In4Sb3As (space group P-43m), As and Sb on each other's sites, charge: 0 / ML-r2SCAN+rVV10 / ΔE for site exchange of a nearby atom pair -0.13 eV
Ca2Na2S6U (space group C2/m, #12) / ML-r2SCAN+rVV10 / κ_L (avg., isotopically pure, 300 K, r2SCAN-BTE) 2.23 W m-1 K-1